Machine-learning estimates, not calculations

Calculations on the N-Be pair (N(O)–Be(i)) in theta-Al2O3 with ML-estimated HSE yield a pairing energy for (N(O)–Be(i))²⁺ from N(O)⁰ + Be(i)²⁺ (isolated defects minus complex) of 0.16 eV. With estimated HSE, we obtain for the F-Fe pair (F(i)–Fe(i)) in Si a pairing energy for (F(i)–Fe(i))²⁺ from F(i)⁺ + Fe(i)⁺ (isolated defects minus complex) of -0.18 eV. Calculations on the Sn-Zr pair (Sn(Ga)–Zr(Ga)) in GaAs with ML-HSE yield a pairing energy for Fermi level at the conduction band minimum (isolated defects minus complex) of -0.26 eV. Calculations on the Ga-W pair (Ga(Zn)–W(Zn)) in ZnTe with ML-HSE yield a pairing energy for (Ga(Zn)–W(Zn))⁰ from Ga(Zn)⁺ + W(Zn)⁻ (isolated defects minus complex) of 0.41 eV. Calculations on the Na-Sn pair (Na(Ga)–Sn(Zn)) in InGaZnO4 (P2/m) (alloy in an ordered configuration) with ML-predicted HSE yield a pairing energy for (Na(Ga)–Sn(Zn))⁰ from Na(Ga)²⁻ + Sn(Zn)²⁺ (isolated defects minus complex) of 1.43 eV. With ML-predicted HSE, we obtain for the Nb-P pair (Nb(Zn)–P(O)) in ZnO a pairing energy for (Nb(Zn)–P(O))²⁺ from Nb(Zn)³⁺ + P(O)⁻ (isolated defects minus complex) of 2.08 eV. With ML-HSE, we obtain for Br on As's site next to interstitial O in cubic BAs (F-43m) a pairing energy for (Br(As)–O(i))⁺ from Br(As)⁺ + O(i)⁰ (isolated defects minus complex) of 0.31 eV. Calculations on the As-Mn pair (As(O)–Mn(i)) in bixbyite In2O3 (Ia-3) with surrogate HSE yield a pairing energy for (As(O)–Mn(i))⁰ from As(O)⁻ + Mn(i)⁺ (isolated defects minus complex) of 1.04 eV. With surrogate HSE, we obtain for the Si-Y pair (Si(Mo)–Y(Mo)) in 2H-MoS2 a pairing energy for (Si(Mo)–Y(Mo))⁻ from Si(Mo)⁰ + Y(Mo)⁻ (isolated defects minus complex) of 0.64 eV. With surrogate HSE, we obtain for the C-P pair (C(Mg)–P(Mg)) in MgO a pairing energy for (C(Mg)–P(Mg))⁰ from C(Mg)⁰ + P(Mg)⁰ (isolated defects minus complex) of 3.49 eV. With ML-predicted HSE, we obtain for Hf on Y's site next to Sc on Y's site in cubic Y2O3 (Ia-3) a pairing energy for Fermi level in the middle of the gap (isolated defects minus complex) of 0.09 eV. Calculations on Li on Be's site next to interstitial Cl in wurtzite BeO (P63mc) with ML-HSE yield a pairing energy for (Li(Be)–Cl(i))⁻ from Li(Be)⁻ + Cl(i)⁰ (isolated defects minus complex) of 0.61 eV. With ML-estimated HSE, we obtain for W on Hf's site next to interstitial Cr in HfZrO4 (Pc) (an ordered alloy) a pairing energy for (W(Hf)–Cr(i))⁵⁺ from W(Hf)²⁺ + Cr(i)³⁺ (isolated defects minus complex) of -0.55 eV. Calculations on Sb on Si's site next to Sc on C's site in 4H-SiC (P63mc) with ML-predicted HSE yield a pairing energy for (Sb(Si)–Sc(C))⁺ from Sb(Si)⁺ + Sc(C)⁰ (isolated defects minus complex) of 0.51 eV. With surrogate HSE, we obtain for B on Si's site next to interstitial O in alpha-quartz SiO2 (P3221) a pairing energy for (B(Si)–O(i))⁺ from B(Si)⁰ + O(i)⁺ (isolated defects minus complex) of 2.11 eV. With estimated HSE, we obtain for Lu on Ti's site next to Mn on Ti's site in tetragonal SrTiO3 (I4/mcm) a pairing energy for (Lu(Ti)–Mn(Ti))³⁻ from Lu(Ti)⁻ + Mn(Ti)²⁻ (isolated defects minus complex) of -0.19 eV. With estimated HSE, we obtain for the K-vacancy pair (K(Si)–V(Si)) in beta-Si3N4 a pairing energy for (K(Si)–V(Si))⁰ from K(Si)⁰ + V(Si)⁰ (isolated defects minus complex) of 4.28 eV. With estimated HSE, we obtain for the Li-N pair (Li(i)–N(i)) in GaN a pairing energy for neutral pair from neutral constituents (isolated defects minus complex) of 2 eV. Calculations on the Sn-F pair (Sn(Ge)–F(i)) in Ge with surrogate HSE yield a pairing energy for Fermi level in the middle of the gap (isolated defects minus complex) of -0.01 eV. Calculations on the Ca-Si pair (Ca(Ga)–Si(Ga)) in beta-Ga2O3 (C2/m) with ML-HSE yield a pairing energy for neutral pair from neutral constituents (isolated defects minus complex) of 3.98 eV. Calculations on Hf on Ti's site next to In on Ti's site in rutile TiO2 (P42/mnm) with estimated HSE yield a pairing energy for Fermi level in the middle of the gap (isolated defects minus complex) of -0.07 eV. Calculations on Na on Si's site next to Sc on Si's site in Si2N2O (Cmc21) with ML-predicted HSE yield a pairing energy for (Na(Si)–Sc(Si))⁻ from Na(Si)⁰ + Sc(Si)⁻ (isolated defects minus complex) of 0.77 eV. Calculations on the Nb-Sc pair (Nb(Al)–Sc(Al)) in AlN with ML-HSE yield a pairing energy for neutral pair from neutral constituents (isolated defects minus complex) of 0.31 eV. Calculations on Hf on B's site next to Li on B's site in h-BN (P63/mmc) with estimated HSE yield a pairing energy for (Hf(B)–Li(B))⁰ from Hf(B)⁺ + Li(B)⁻ (isolated defects minus complex) of 2.15 eV. Calculations on Hf on Zr's site next to S on O's site in monoclinic ZrO2 (P21/c) with surrogate HSE yield a pairing energy for Fermi level at the host's own trapped hole's level (isolated defects minus complex) of -0.02 eV. Calculations on the Ba-Ti pair (Ba(Sc)–Ti(Sc)) in bixbyite Sc2O3 with ML-HSE yield a pairing energy for (Ba(Sc)–Ti(Sc))⁻ from Ba(Sc)⁻ + Ti(Sc)⁰ (isolated defects minus complex) of 0.29 eV. Calculations on the Cd-Cr pair (Cd(In)–Cr(i)) in InP with ML-predicted HSE yield a pairing energy for (Cd(In)–Cr(i))⁰ from Cd(In)⁻ + Cr(i)⁺ (isolated defects minus complex) of 0.55 eV. Calculations on the Ca-Mo pair (Ca(Hf)–Mo(Hf)) in m-HfO2 with surrogate HSE yield a pairing energy for Fermi level at the host's own trapped hole's level (isolated defects minus complex) of 0.23 eV.